Properties predicted by machine learning for materials that may not exist (not simulated directly):

Crystal & Symmetry & System & Functional & Result \\
\hline
SrBaAg$_{2}$Sb$_{2}$ & P$\bar{3}$m1 & - & ML-r2SCAN+rVV10 & bulk modulus B 47.2 GPa \\
Ca$_{2}$GaGeRu$_{2}$Rh$_{2}$ & C2/m & - & ML-DFT-r2SCAN & plasma frequency ω$_{p}$ 3.18 eV \\
Sn$_{2}$Zn$_{3}$Sb & Cm & - & ML-DFT-r2SCAN & bulk modulus B 55 GPa \\
Nb3O4 & P63/m & Nb and O on each other's sites, charge: 0 & ML-DFT-r2SCAN & formation energy of a pair of neighbouring anti-site defects 8.96 eV \\